Surrogate-model predictions

- o-HfO₂ (Pca2₁, orthorhombic), Cᵢ-Feᵢ: ML-estimated HSE06 binding energy (positive if they attract) (C_i(+4) + Fe_i(+3) → C_i–Fe_i(+7)) -1.82 eV
- 4H-SiC, Cl_C-O_C: surrogate HSE06 binding energy (positive if they attract) (Cl_C(0) + O_C(0) → Cl_C–O_C(0)) 1.25 eV
- corundum (Al₂O₃), Re_Al-Zr_Al: ML-HSE06 binding energy (positive if they attract) (Re_Al(+4) + Zr_Al(+1) → Re_Al–Zr_Al(+5)) -1.84 eV